Estimates for ideal, clean interfaces

Lu₂Si₂O₇(010) grown on AgInS₂(110) by estimated r2SCAN+rVV10 => work of separation 0.95 J/m²
Pna21 MgSiN2(100) on Immm Na2PtO2(011) by estimated r2SCAN+rVV10 => work of separation 1.71 J/m²
Y₂BiO₂(001) grown on CoGe(100) by estimated r2SCAN+rVV10 => work of separation 2.99 J/m²
FeNi₃(110) grown on Te₂O₅(001) by estimated r2SCAN+rVV10 (remark: this method failed a lab check: work of separation) => work of separation 2.28 J/m²